Calculated results with some random noise added

beta-silicon nitride, vacancy–Ge defect pair (V_N–Ge_Si)
functional: approximate HSE06
(0/+) donor level above the valence band: 2.51 eV

4H-silicon carbide, H–B defect pair (H_i–B_Si)
functional: approximate HSE06
binding energy Eb for Fermi level at the conduction band minimum (positive means attraction): -0.35 eV

2H-MoS2 in P63/mmc, C on S's site next to Re on Mo's site
functional: approximate HSE06
(0/+) donor level above the valence band: -0.04 eV

ZrSiO4 in I41/amd, Al on Si's site next to Al on Si's site
functional: approximate HSE06
binding energy Eb for (Al_Si-Al_Si)²⁻ from Al_Si⁻ + Al_Si⁻ (positive means attraction): 0.13 eV